Surrogate-model predictions

* NbB2 (10-11) (P6/mmm)/PaIr3 (100) (Pm-3m) interface: ML-predicted r²SCAN+rVV10 work of separation W_sep 4.42 J m⁻²
* PaAs (100) (Fm-3m)/Pt3Ge (112) (I4/mcm) interface: ML-predicted r²SCAN+rVV10 work of separation W_sep 3.07 J m⁻²